Estimates from a network trained on simulations for possibly hypothetical materials (not simulated directly).

ML-r²SCAN+rVV10 run on Tl2BeF4(001) deposited on BeSe(100) finished: interface dipole potential step ΔV = -1.77 eV
ML-r²SCAN+rVV10 with HSE06 band edges run on RbLaO2(10-14) with a Ga2AsP(112) [zincblende (110)] overlayer finished: band offset CBM(Ga2AsP) − CBM(RbLaO2) = -1.73 eV
ML-r2SCAN meta-GGA run on Sn3Ru6W2Au3 in #164 finished: spin-orbit-corrected cohesive energy E_coh = 5.13 eV/atom
ML-HSE06 hybrid DFT run on MoN2 in P63/mmc, S on N's site (remark: further charges may be stable) finished: donor level (0/1+) below E_c = 0.09 eV
ML-r2SCAN meta-GGA run on Y(OH)3 in #176 finished: hole polaron binding energy = 298 meV
ML-r²SCAN+rVV10 run on NbMnBTe2 in #156 finished: reflectivity at the dip wavelength = 39.1 %
ML-r²SCAN+U shifted to the HSE06 gap run on Zn2SrF6 in P21/c finished: ideal PCE at 0.5 μm absorber thickness (direct transitions only) = 0.0 %
ML-r2SCAN meta-GGA run on NaHg2AsO4 in #55 finished: Poisson's ratio ν = 0.321